Surrogate-model predictions

| Crystal | System | Method | Result |
|---|---|---|---|
| orthorhombic Si2N2O | arsenic substituting for oxygen paired with an extra, interstitial cobalt atom | surrogate HSE06 | neutral complex dissociation energy 3.57 eV |
| germanium | interstitial Cu and As on the Ge sublattice on neighbouring sites | ML-HSE06 | binding energy (positive if they attract) (As_Ge(+1) + Cu_i(+1) → As_Ge–Cu_i(+2)) -0.3 eV |